Values estimated by a neural network for known or invented materials (not simulated directly)

Calculations on V-ended VB2(0001) covered by Cd(0001) with ML-r²SCAN+rVV10 (remark: this method failed a lab check) yield an ideal work of separation of 2.96 J m-2.